Machine-learning estimates, not calculations

surrogate r2SCAN+rVV10 predicts that Pmmn Cu3Ge(001) on F-43m GaP(100) (remark: this method failed a lab check: work of separation) has a work of separation of 1.6 J/m².
surrogate r2SCAN+rVV10 gives α-Al(100) grown on rhombohedral RbTbSe₂(0001) (remark: this method failed a lab check: work of separation) a work of separation of 0.3 J/m².